Neural-network predictions (not first-principles results):

When Fe at the Mg position (Fe_Mg) in MgMoO₄ in C2/m (Δμ at the growth limit of lowest defect ΔH_f) is calculated with ML-r2SCAN with HSE06 band edges (remark: further charges may be stable), the formation energy ΔE_f with the Fermi level at the center of the bandgap is 0.00 eV.
When Nb at the Ti position (Nb_Ti) in Ruddlesden–Popper Sr₄Ti₃O₁₀ is calculated with an ML model of the study of a defect (r2SCAN, against HSE06's band edges) (remark: further charges may be stable), the defect formation energy at mid-gap under the most favorable growth conditions is -1.02 eV.
We ran ML-r2SCAN with HSE06 band edges on Pd at an interstitial site (Pdᵢ) in BaMnSc₂S₅ in Cmc2₁ (Δμ at the growth limit of lowest defect ΔH_f) (remark: further charges may be stable) and found that its formation energy ΔE_f with the Fermi level at the center of the bandgap is 1.03 eV.
When a Ra monovacancy (V_Ra) in RaSi₇P₁₀ in P1 (Δμ at the growth limit of lowest defect ΔH_f) is calculated with ML-r2SCAN+rVV10 with HSE06 band edges (remark: further charges may be stable), the formation energy ΔE_f with the Fermi level at the center of the bandgap is 2.17 eV.
We ran ML-r2SCAN with HSE06 band edges on interstitial Br in Bi3O4Br in Cmcm (in the growth that favours it most) (remark: further charges may be stable) and found that its formation energy ΔE_f with the Fermi level at the center of the bandgap is 2.57 eV.
When Co on Mg's site in MgY2O4 in P21/c (in the growth that favours it most) is calculated with ML-r2SCAN with HSE06 band edges (remark: further charges may be stable), the formation energy ΔE_f with the Fermi level at the center of the bandgap is 0.40 eV.
We ran ML-r2SCAN+rVV10 with HSE06 band edges on Au at the In position (Au_In) in ordered AgInSe₁.₅S₀.₅ in C2 (Δμ at the growth limit of lowest defect ΔH_f) (remark: further charges may be stable) and found that its formation energy ΔE_f with the Fermi level at the center of the bandgap is 1.53 eV.
We ran ML-r2SCAN+rVV10 with HSE06 band edges on Au on the Y site (Au_Y) in YAuS₂ in P-42₁m (Δμ at the growth limit of lowest defect ΔH_f) (remark: further charges may be stable) and found that its formation energy ΔE_f with the Fermi level at the center of the bandgap is 0.78 eV.
We ran ML-r2SCAN with HSE06 band edges on Mg on Cu's site in Cu2HgSiTe2S2 in C2 (in the growth that favours it most) (remark: further charges may be stable) and found that its formation energy ΔE_f with the Fermi level at the center of the bandgap is 0.84 eV.
We ran ML-r2SCAN with HSE06 band edges on a Si interstitial (Siᵢ) in NiSi₄O₉ in P321 (Δμ at the growth limit of lowest defect ΔH_f) (remark: further charges may be stable) and found that its formation energy ΔE_f with the Fermi level at the center of the bandgap is 5.93 eV.
We ran ML-r2SCAN with HSE06 band edges on Si at the Cu position (Si_Cu) in SrCuScSe₃ in P2₁/m (Δμ at the growth limit of lowest defect ΔH_f) (remark: further charges may be stable) and found that its formation energy ΔE_f with the Fermi level at the center of the bandgap is 1.71 eV.
We ran ML-r2SCAN with HSE06 band edges on Sm at the Hf position (Sm_Hf) in ordered Hf₀.₂₅Ti₀.₇₅O₂ in P-1 (Δμ at the growth limit of lowest defect ΔH_f) (remark: further charges may be stable) and found that its formation energy ΔE_f with the Fermi level at the center of the bandgap is 2.10 eV.